Neural-network predictions for real and hypothetical materials (not calculations):

Task: estimate the ML-r2SCAN result for CsK2Be6(BO3)5 (space group C2).
Answer: ε(0) 6.01

Task: estimate the ML-r²SCAN+U, with HSE06's ε∞ result for C₆H₄CuN₂O₁₀ (space group C2/c).
Answer: ε(0) 4.77

Task: estimate the ML-r2SCAN result for Ag₅Zn₂F₁₂ (space group C2/m).
Answer: ε(0) 9.6

Task: estimate the ML-r²SCAN+U and HSE06 result for CsBaFe₃O₆ (space group P2₁).
Answer: ε(0) 11.1